Approximate values: calculated results with some random noise added.

The binding energy (positive if they attract) (between neutral defects) that approximate hybrid DFT (HSE06) assigns to Ca on Hf's site next to a vacancy of O in monoclinic HfO2 (P21/c) (remark: the host may rearrange around Ca_Hf(0)) is about 6.84 eV.
Method: approximate hybrid DFT (HSE06); property: binding energy (positive if they attract) (between neutral defects); structure: Y on Sn's site next to a vacancy of Sn in alpha-SnO (P4/nmm); value: about 1.42 eV.
Applied to the Zn–Al complex (ZnSi–AlSi) in diamond cubic Si, approximate hybrid DFT (HSE06) gives the binding energy (positive if they attract) (between neutral defects) as about 1.23 eV.
In this work, the binding energy (positive if they attract) (between neutral defects) for Ge on Zr's site next to Sc on Zr's site in monoclinic ZrO2 (P21/c) at the approximate hybrid DFT (HSE06) level is 0.7 eV.
For N on O's site next to Sr on Hf's site in HfO2 (Pca21), the binding energy (positive if they attract) (between neutral defects) at the approximate hybrid DFT (HSE06) level of theory is about 2.74 eV.
The approximate hybrid DFT (HSE06) data give the binding energy (positive if they attract) (between neutral defects) for the vacancy–F complex (VS–FS) in molybdenite (MoS2) (P6_3/mmc) as about 0.16 eV.
Going by approximate hybrid DFT (HSE06), the binding energy (positive if they attract) (between neutral defects) for the Ge–Fe complex (GeGa–FeGa) in wurtzite GaN should be 0.96 eV.
The table lists the approximate hybrid DFT (HSE06) binding energy (positive if they attract) (between neutral defects) for the Ti–O complex (TiMo–OS) in molybdenite (MoS2) (P6_3/mmc) as 0.27 eV.
If approximate hybrid DFT (HSE06) is used for the La–C complex (LaAl–CAl) in alpha-Al2O3 (R-3c), the resulting binding energy (positive if they attract) (between neutral defects) is 1.21 eV.
